Surrogate-model predictions

Q: What does ML-predicted HSE06 give for one In atom in place of a host C atom with Cl substituting for C as its nearest neighbour in 3C-SiC?
A: The binding energy (positive if they attract) (Fermi level at the conduction band's bottom) is 0.77 eV.

Task: estimate the ML-HSE06 result for the Sr-on-Al substitution with substitutional Mg on the Al site as its nearest neighbour in α-Al2O3 (R-3c).
Answer: energy released by the reaction Mg_Al(-1) + Sr_Al(0) → Mg_Al–Sr_Al(-1) 0.36 eV

Task: estimate the ML-estimated HSE06 result for an interstitial K atom adjacent to one Sn atom in place of a host Hf atom in m-HfO2.
Answer: neutral complex dissociation energy 1.27 eV